Estimates from a network trained on simulations for possibly hypothetical materials (not first-principles results):

With ML-r2SCAN+rVV10, we obtain for CN₂Se₂ (C2/m) an enthalpy of formation of 0.3 eV/atom.
With ML-r2SCAN, we obtain for EuCe₃H₃F₉ (P6₃/mmc) an enthalpy of formation of -3.3 eV/atom.